Predictions of a model fitted to DFT for known or invented materials.

- orthorhombic Ba$_{2}$YbSn$_{3}$O$_{7}$ (No. 47): ML-r2SCAN meta-GGA atomic volume 16.5 Å3/atom